Values estimated by a neural network for possibly hypothetical materials (not first-principles results)

Q: What does ML-r²SCAN give for an isolated Ca solute atom in body-centered cubic Ge (#229)?
A: The enthalpy of dissolution of the solute from its elemental form is -0.19 eV.